Surrogate-model predictions

ML-predicted HSE06 gives $\mathrm{C_{O}}$–$\mathrm{Na_{Si}}$ in alpha-quartz silica (remark: shallow levels aren't counted) a (+/-) thermodynamic transition level above the valence band edge of 3.74 eV.

estimated HSE06 predicts that $\mathrm{Sb_{Si}}$–$\mathrm{Na_{i}}$ in diamond cubic silicon (Fd$\bar{3}$m) (remark: shallow levels aren't counted) has a (2+/0) thermodynamic transition level below the conduction band edge of 0.16 eV.